Surrogate-model predictions

ML-predicted r²SCAN+rVV10 gives the orthorhombic Nb₂B₃(010)/tetragonal Nb₃Si(110) interface a work of separation of 4.4 J/m².